Neural-network predictions for real and hypothetical materials (not simulated directly)

| Formula | Symmetry | Theory | Onset of direct absorption at 1 per μm [eV] |
|---|---|---|---|
| Li3Ge4SeS3 | P-4 | ML-r2SCAN+rVV10 shifted to the HSE06 gap | 1.84 |
| CoV3O9 | C2/c | ML-r2SCAN shifted to the HSE06 gap | 3.26 |